Formula	Space group	Method	Estimated Eg^dir (with SOC) [eV]
Hf2TiIr3Bi2Sb	I-4m2	ML-r2SCAN	0.78